strontium thioaluminate (I-4), native Al interstitial by ML-HSE06 (remark: further charges may be stable) -> ε(1+/0) − E_v 3.84 eV
SrSc2TiS6 (P-31m), Pr substitutional on Sr by ML-r²SCAN+rVV10 with HSE06 band edges (remark: further charges may be stable; 4f levels left out) -> ε(1+/0) − E_v 1.65 eV
Cu2HgGeS4 (Pmn21), Mg substitutional on Cu by ML-DD-RSH-CAM (remark: further charges may be stable) -> ε(1+/0) − E_v 1.64 eV
CaSn3Br8 (R-3m), Te substitutional on Br by ML-HSE06 (remark: further charges may be stable) -> ε(1+/0) − E_v 0.60 eV
barium yttrium oxide (Fd-3m), Ag substitutional on Y by ML-HSE06 (remark: further charges may be stable) -> ε(1+/0) − E_v 0.71 eV
ordered Sn0.75Si0.25O2 (Immm), native O interstitial by ML-HSE06 (remark: further charges may be stable) -> ε(1+/0) − E_v 0.75 eV
Sr2Sn (Pnma), Sn monovacancy by ML-DD-RSH-CAM (remark: further charges may be stable) -> ε(1+/0) − E_v 0.52 eV
Ga2O3 (C2/m), In on O's site by ML-HSE06 (remark: further charges may be stable) -> ε(1+/0) − E_v 3.44 eV
BeGe2O5 (P-1), Fe on O's site by ML-r²SCAN with HSE06 band edges (remark: further charges may be stable) -> ε(1+/0) − E_v 3.36 eV
Ba2Bi2O5 (P21/m), S on O's site by ML-r²SCAN with HSE06 band edges (remark: further charges may be stable) -> ε(1+/0) − E_v 0.79 eV
ordered ZnTe0.75S0.25 (Pmn21), native Te interstitial by ML-r²SCAN+rVV10 with HSE06 band edges (remark: further charges may be stable) -> ε(1+/0) − E_v 0.37 eV
BiInTeS2 (P21/m), N substitutional on S by ML-HSE06 (remark: further charges may be stable) -> ε(1+/0) − E_v 0.19 eV
ZnCd3Si4Sb2P6 (Pna21), P monovacancy by ML-DD-RSH-CAM (remark: further charges may be stable) -> ε(1+/0) − E_v 0.61 eV
CaVO2(SO3)F (Pbca), F antisite on the O site by ML-DD-RSH-CAM (remark: further charges may be stable) -> ε(1+/0) − E_v 2.83 eV
silver indium sulfide (I-42d), In antisite on the Ag site by ML-DD-RSH-CAM (remark: further charges may be stable) -> ε(1+/0) − E_v 1.77 eV
KCdSb (P4/nmm), In substitutional on Cd by ML-r²SCAN+rVV10 with HSE06 band edges (remark: further charges may be stable) -> ε(1+/0) − E_v 0.35 eV
BaGeTeO6 (P-6c2), N substitutional on Te by ML-HSE06 (remark: further charges may be stable) -> ε(1+/0) − E_v 1.32 eV
MgHg2Se3 (Imm2), H interstitial defect by ML-r²SCAN+rVV10 with HSE06 band edges (remark: further charges may be stable) -> ε(1+/0) − E_v 0.96 eV
barium orthostannate (I4/mmm), N substitutional on O by ML-HSE06 (remark: further charges may be stable) -> ε(1+/0) − E_v 1.14 eV
zirconium disulfide (R-3m), H interstitial defect by ML-r²SCAN+rVV10 with HSE06 band edges (remark: further charges may be stable) -> ε(1+/0) − E_v 1.65 eV
Pa3Rh3Sb4 (I-43d), Te substitutional on Sb by ML-r²SCAN with HSE06 band edges (remark: further charges may be stable) -> ε(1+/0) − E_v 0.72 eV
Ta9VO25 (I-4), W substitutional on Ta by ML-DD-RSH-CAM (remark: further charges may be stable) -> ε(1+/0) − E_v 3.68 eV
Mg2Sn2As3P (C2), Al substitutional on Mg by ML-r²SCAN+rVV10 with HSE06 band edges (remark: further charges may be stable) -> ε(1+/0) − E_v 1.47 eV
indium antimonate (P21/c), Ni substitutional on In by ML-r²SCAN with HSE06 band edges (remark: further charges may be stable) -> ε(1+/0) − E_v 0.90 eV